Surrogate-model predictions

ML-estimated r2SCAN+rVV10 predicts that I-42d ZnGeAs2(100) on Fm-3m HgF2(100) has a work of interfacial separation of 2.01 J/m^2.

ML-estimated r2SCAN+rVV10 predicts that Pnnm NiSb2(101) on P6/mmm FeSn(0001) has a work of interfacial separation of 1.99 J/m^2.

ML-estimated r2SCAN+rVV10 predicts that TaN (10-11) [P-6m2] with a Ti<sub>2</sub>O (01-11) [P-3m1] overlayer has a work of interfacial separation of 3.67 J/m^2.

ML-estimated r2SCAN+rVV10 gives YP (100) [Fm-3m] with a TaB<sub>2</sub> (10-12) [P6/mmm] overlayer a work of interfacial separation of 2.01 J/m^2.

ML-estimated r2SCAN+rVV10 predicts that ZnSnP<sub>2</sub> (101) [I-42d] with a MoS<sub>2</sub> (0001) [P6<sub>3</sub>/mmc] overlayer has a work of interfacial separation of 0.2 J/m^2.

ML-estimated r2SCAN+rVV10 predicts that Fm-3m Co2FeAl(111) on P-3m1 PtTe2(0001) has a work of interfacial separation of 2.61 J/m^2.

ML-estimated r2SCAN+rVV10 predicts that Ir<sub>3</sub>Ge<sub>7</sub> (100) [Im-3m] with a ScSb (100) [Fm-3m] overlayer has a work of interfacial separation of 1.31 J/m^2.

ML-estimated r2SCAN+rVV10 predicts that I-43m Pd16S7(110) on P-62m NaO(10-10) (remark: this method failed a lab check: work of separation) has a work of interfacial separation of 1.4 J/m^2.

ML-estimated r2SCAN+rVV10 gives Fd-3m LuRh2(100) on P6/mmm HfB2(11-20) a work of interfacial separation of 4.75 J/m^2.

ML-estimated r2SCAN+rVV10 gives Fm-3m KBr(100) on P63/mmc MoTe2(0001) a work of interfacial separation of 0.23 J/m^2.

ML-estimated r2SCAN+rVV10 gives KO (111) [Cmce] with a ZrB<sub>2</sub> (0001) [P6/mmm] overlayer (remark: this method failed a lab check: work of separation) a work of interfacial separation of 0.7 J/m^2.

ML-estimated r2SCAN+rVV10 gives I4/m Nb21S8(110) on Fm-3m Au(111) a work of interfacial separation of 3.78 J/m^2.